Values estimated by a neural network:

Na2ZrCdI2Br6 (P312) by ML-r2SCAN+rVV10 -> conduction-band effective mass 4 m_0
amorphous As75Y19Mg6 oxynitride with 30% N by ML-r2SCAN (remark: a learned potential made the glass) -> ΔE_f -1.8 eV/atom